1. CaNb<sub>6</sub>Ga in I4/mmm: ML-DFT-r2SCAN estimated band gap 0.00 eV
2. SnMgSe3 in R-3: ML-HSE06+D3 heat of formation -0.76 eV per atom
3. amorphous ZrO<sub>2</sub> with an Os<sub>3</sub>Mg overlayer, interfacial oxygen 2 nm⁻²: ML-DFT-r2SCAN (remark: a learned potential made the glass) work of separation W<sub>sep</sub> without relaxation 3.41 J/m2
4. YMg<sub>5</sub>Ag in Cmcm: ML-DFT-r2SCAN plasma frequency ω<sub>p</sub> 4.17 eV
5. La2Cu3Zn in P4mm: ML-DFT-r2SCAN rigidity modulus 16.0 GPa
6. Mn<sub>23</sub>Be<sub>6</sub> in R3m, Mn/Be site exchange, charge: 0: ML-DFT-r2SCAN site-exchange energy for two neighboring atoms 0.13 eV
7. MnCoSi on 3C-SiC(110): ML-DFT-r2SCAN interface energy E<sub>int</sub> 3.48 J/m2
8. PbBe<sub>4</sub>TiO<sub>7</sub> in Pm: ML-HSE06 with spin-orbit coupling where it matters, over all directions electron effective mass 2.15 mₑ